A fitted model's guesses for known or invented materials (not simulated directly)

Q: What does ML-r²SCAN give for MgCrV<sub>3</sub>S<sub>8</sub> (magnesium chromium vanadium sulfide) in No. 160?
A: The phonon free energy F<sub>ph</sub>(50 K) is 46.5 meV/atom.

Task: estimate the ML-r²SCAN result for TmSbO in No. 160.
Answer: phonon free energy F<sub>ph</sub>(50 K) 36.9 meV/atom